Approximate values from a learned model for materials that may not exist.

## Ga31Lu29Sb40 glass (at.%)
ML-r2SCAN+rVV10 results
remark: a learned potential made the glass
elastic modulus (E): 58 GPa

## rhombohedral As1 Br6 Li1 Na2 (space group No. 146)
ML-r2SCAN+rVV10 results
hole effective mass: 5 m0

## Mo45B6Te49 glass (at.%)
ML-r2SCAN meta-GGA results
remark: a learned potential made the glass
mass density ρ_m: 6.7 g/cm^3

## trigonal Lu6 N9 Na1 Sn2 (space group No. 162)
ML-r2SCAN+rVV10 results
modulus of rigidity: 110 GPa

## CuTe(001) (Pmmn)/Ho2O3(100) (Ia-3) interface
ML-r2SCAN+rVV10 results
remark: this method failed a lab check
interfacial work of separation: 0.6 J m-2

## tetragonal Al4 Ni13 Pd2 Ta1 (space group No. 123)
ML-r2SCAN meta-GGA results
modulus of rigidity: 96 GPa

## Ni2Si on CdS(0001)
ML-r2SCAN meta-GGA results
γ_int: 1.4 J m-2

## MoTe2(0001) (P63/mmc)/BaTiO3(110) (P4mm) interface
ML-r2SCAN+rVV10 results
remark: this method failed a lab check
interfacial work of separation: 0.3 J m-2

## orthorhombic Fe1 Se2 (space group No. 58), S-on-Se substitution (S_Se)
ML-HSE06 hybrid DFT results
remark: further charges may be stable
trap level E_t − E_v (1+/0): 0.3 eV

## orthorhombic As4 Hg3 K2 S11 Si2 (space group No. 41)
ML-r2SCAN+rVV10 results
hole effective mass: 1.7 m0

## cubic Au1 Rh1 Ru1 Sn1 (space group No. 216), neutral Au monovacancy (V_Au), μ_Au at the Au-rich limit
ML-r2SCAN meta-GGA results
formation energy E_f: 0.1 eV

## Y4N3 (space group R-3m), N migration by the vacancy mechanism, path: the easiest
ML-r2SCAN on a learned potential's paths results
migration barrier: 2.8 eV

## tetragonal Ba1 Ta2 Tc3 (space group No. 129), (001) facet
ML-r2SCAN meta-GGA results
specific surface energy: 0.2 J m-2

## tetragonal C4 Mo1 Sc4 (space group No. 87), (001) facet
ML-RPBE results
CO adsorption energy (RPBE): -2.3 eV

## rhombohedral Au2 Sr1 Zn1 (space group No. 166)
ML-r2SCAN meta-GGA results
modulus of rigidity: 23 GPa

## CoGaUO6 (space group P42nm), at 300 K
ML-r2SCAN+U results
isotopically pure κ_ph: 9 W/(m K)

## YCu5(0001) (P6/mmm)/MgAl2O4(111) (Fd-3m) interface
ML-r2SCAN+rVV10 results
remark: this method failed a lab check
interfacial work of separation: 2.7 J m-2

## AlAs0.8125Sb0.1875/In0.5Ga0.5As on InP(001)
ML-HSE06 + SOC results
remark: this method failed a lab check
band offset VBM(AlAs0.8125Sb0.1875) − VBM(In0.5Ga0.5As): -0.2 eV

## amorphous SiO2/HfO2 with a mixed-oxide dipole layer (75% Eu, 25% La)
ML-r2SCAN meta-GGA results
remark: a learned potential made the glass; this method failed a lab check; the HfO2 is largely crystalline
shift in threshold voltage: -0.46 V

## rhombohedral Cs1 N3 O11 U1 (space group No. 167)
ML-r2SCAN meta-GGA results
remark: without LO-TO splitting
highest optical phonon frequency at Γ: 1560 cm⁻¹

## monoclinic C22 Cl1 F14 N3 (space group No. 9)
ML-r2SCAN+rVV10 results
heat of formation: -0.6 eV per atom

## ZnCdSe (Zn content 31.25%)/GaAsP (P content 18.75%), strained to GaAs (001)
ML-HSE06 + SOC results
remark: this method failed a lab check
band offset CBM(GaAs0.8125P0.1875) − CBM(Zn0.3125Cd0.6875Se): 0.5 eV

## monoclinic Cd3 S2 Se1 (space group No. 8), Br-on-S substitution (Br_S)
ML-HSE06 hybrid DFT results
remark: further charges may be stable
trap level E_t − E_v (1+/0): 1.9 eV

## monoclinic Li2 O6 W1 Zr1 (space group No. 7), neutral O monovacancy (V_O), μ_O at the O-rich limit
ML-r2SCAN meta-GGA results
formation energy E_f: 5.6 eV